Properties predicted by machine learning for known or invented materials (not first-principles results)

Calculations on In-site Cr in Ag2InGaS4 [I-42m] with ML-r2SCAN with HSE06 band edges (remark: further charges may be stable) yield a transition level above valence band (+1/0) of 0.48 eV.